{"compound": "TlMgAsIH", "space_group": "R3m", "method": "ML-HSE06+D3", "estimated band gap [eV]": 1.74}
{"compound": "Sr3HgTe4", "space_group": "P-43m", "method": "ML-DD-RSH-CAM with spin-orbit coupling", "estimated band gap [eV]": 2.17}
{"compound": "MgLaON", "space_group": "Pca2_1", "method": "ML-HSE", "estimated band gap [eV]": 2.59}
{"compound": "MgTl8Sn3Ge3S2O12", "space_group": "P-1", "method": "ML-HSE", "estimated band gap [eV]": 1.91}
{"compound": "V3TaLi12O16", "space_group": "I-42m", "method": "ML-DD-r²SCANH", "estimated band gap [eV]": 7.15}
{"compound": "SnMnRb2Se4", "space_group": "I-42m", "method": "ML-HSE", "estimated band gap [eV]": 2.57}
{"compound": "ZnK2RbI5", "space_group": "I4/mcm", "method": "ML-HSE", "estimated band gap [eV]": 3.86}
{"compound": "Au12H10O2PbS2", "space_group": "P2_1/c", "method": "ML-HSE", "estimated band gap [eV]": 1.37}
{"compound": "LiK3Te2", "space_group": "Fm-3m", "method": "ML-HSE", "estimated band gap [eV]": 3.00}
{"compound": "MnMoO4", "space_group": "I41md", "method": "ML-HSE", "estimated band gap [eV]": 0.79}
{"compound": "Lu2Si2O7 (lutetium pyrosilicate)", "space_group": "P-1", "method": "ML-GW (G0W0@r²SCAN)", "estimated band gap [eV]": 7.56}
{"compound": "SiSeF8", "space_group": "P-3", "method": "ML-HSE", "estimated band gap [eV]": 6.87}
{"compound": "Mg12BeZn2Se15", "space_group": "Pmmn", "method": "ML-HSE", "estimated band gap [eV]": 2.82}
{"compound": "Bi2Ag6RbKTe3O4", "space_group": "Pnma", "method": "ML-HSE", "estimated band gap [eV]": 1.48}
{"compound": "NaLiC2O4·8H2O", "space_group": "P-1", "method": "ML-HSE", "estimated band gap [eV]": 6.20}
{"compound": "Dy3O2Se3", "space_group": "I4/mmm", "method": "ML-G0W0 with spin-orbit coupling", "remark": "4f levels left out", "estimated band gap [eV]": 1.46}
{"compound": "K2AsBr5", "space_group": "C2", "method": "ML-HSE", "estimated band gap [eV]": 3.08}
{"compound": "MoWBiRbO8", "space_group": "I-4", "method": "ML-G0W0 with spin-orbit coupling", "estimated band gap [eV]": 4.49}
{"compound": "Fe4Sb5Mo2O19", "space_group": "P-1", "method": "ML-HSE", "estimated band gap [eV]": 1.66}
{"compound": "Sn13H12Ba2", "space_group": "P-1", "method": "ML-HSE", "estimated band gap [eV]": 1.02}
{"compound": "BaH2SiP4O14", "space_group": "P-1", "method": "ML-HSE", "estimated band gap [eV]": 7.76}
{"compound": "Cd2Fr2O3", "space_group": "C2/m", "method": "ML-HSE", "estimated band gap [eV]": 1.75}
{"compound": "Ru2HfCa3O9", "space_group": "P6_3/mmc", "method": "ML-HSE", "estimated band gap [eV]": 0.90}
{"compound": "Bi2La2CaTe2O5", "space_group": "C2/c", "method": "ML-HSE", "estimated band gap [eV]": 1.29}
{"compound": "ZnFeSbF7", "space_group": "P2_1/c", "method": "ML-HSE", "estimated band gap [eV]": 3.81}
{"compound": "PaCsOS2", "space_group": "R32", "method": "ML-HSE", "estimated band gap [eV]": 3.27}
{"compound": "NpAm4O10", "space_group": "I4/mmm", "method": "ML-HSE", "estimated band gap [eV]": 0.00}
{"compound": "CdCuKSe2", "space_group": "Cmmm", "method": "ML-HSE", "estimated band gap [eV]": 2.43}
{"compound": "HgCdS2", "space_group": "R3m", "method": "ML-HSE", "estimated band gap [eV]": 1.05}
{"compound": "V4Mn5Mg7O16", "space_group": "P4mm", "method": "ML-HSE", "estimated band gap [eV]": 2.37}
{"compound": "BeMn2P2", "space_group": "P4_2/nmc", "method": "ML-HSE", "estimated band gap [eV]": 0.77}
{"compound": "MnSiBr3", "space_group": "P2_1/c", "method": "ML-HSE", "estimated band gap [eV]": 2.80}